README: all listed values are machine-learned estimates of what the stated method would give and should not be cited as calculations or measurements. Some random noise has been added.

Estimated pairing energy for neutral defects (> 0 is attractive) for a pair made of a chlorine substitutional on selenium and an aluminum substitutional on tungsten in 2H-WSe2 (ML-estimated HSE06): about 1.9 eV.
In this work, the binding energy Eb for neutral pair from neutral constituents (> 0 is attractive) for iron at the molybdenum position next to chlorine in an interstitial position in molybdenite (MoS2) (P6_3/mmc, no. 194) at the ML-estimated HSE06 level is about 1.5 eV.
The association energy (energy cost of separating the pair) for neutral pair from neutral constituents that ML-estimated HSE06 assigns to the Cr–Fe complex (Cr(In)–Fe(i)) in zinc-blende InP is 1.47 eV.
Applied to Mg at a site normally held by W and an extra Nb atom on the monolayer on neighbouring sites in 1L WSe2, ML-estimated HSE06 gives the association energy (energy released on pairing, with all species neutral) as 2.4 eV.
The predicted pairing energy for neutral defects (> 0 is attractive) for the (Cᵢ + Moᵢ) complex in cubic yttrium oxide, using ML-estimated HSE06, is about 3.7 eV.
Modelling a complex of the chromium interstitial and the copper interstitial in wurtzite ZnO with ML-estimated HSE06, one finds that the binding energy of the complex for neutral pair from neutral constituents (> 0 is attractive) is 0.7 eV.
In ML-estimated HSE06, the Eb (neutral pair from neutral constituents, energy released on pairing) associated with the complex formed by H in an interstitial position and a vacant O site (H_i–Va_O) in rutile TiO2 (P42/mnm) is 1.1 eV.
According to ML-estimated HSE06, the association energy for neutral pair from neutral constituents (> 0 is attractive) for a P dopant on an O site paired with an As dopant on a Zn site in wurtzite ZnO (P63mc) equals about 2.6 eV.
The ML-estimated HSE06 result for the binding energy of the complex (energy released on pairing) for neutral pair from neutral constituents of a defect pair of a Cr interstitial defect and a F interstitial defect in rutile GeO2 is about 4.0 eV.
Next is the Sb_Ti-S_i associate in rutile TiO2, where ML-estimated HSE06 puts the pair binding energy for neutral defects (energy released on pairing) at about 1.50 eV.
Evaluating the pair binding energy (energy of the isolated neutral defects minus that of the neutral pair) for 1L WS2 containing Ge at a site normally held by W and the B adatom as nearest neighbours with ML-estimated HSE06 gives 4.4 eV.
The pair binding energy (neutral defects, energy cost of separating the pair) that ML-estimated HSE06 assigns to interstitial Cu next to interstitial Mn in wurtzite ZnO (P63mc) is about 0.6 eV.
ML-estimated HSE06 | B on Si's site next to In on Si's site in ZrSiO4 (I41/amd) | binding energy (positive if they attract) (between neutral defects) | about 0.9 eV
For a Pt_Cd-Sb_Te pair in CdTe, ML-estimated HSE06 gives the binding energy E_b for neutral defects (> 0 is attractive) as about 1.7 eV.
ML-estimated HSE06 | a defect pair of zirconium in an interstitial position and nitrogen replacing oxygen (Zr_i–N_O) in alpha-quartz silicon dioxide (P3221) | binding energy (positive if they attract) (between neutral defects) | 5.95 eV
In the case of a nearest-neighbor As_La–S_O pair in rhombohedral AlLaO3 (R-3c, rhombohedral), the pairing energy for neutral pair from neutral constituents (> 0 is attractive) from ML-estimated HSE06 is about 0.82 eV.
With exchange and correlation described by ML-estimated HSE06, the binding energy (isolated defects minus complex) for neutral defects for As on O's site next to Mn on Zn's site in wurtzite ZnO (P63mc) is 2.2 eV.
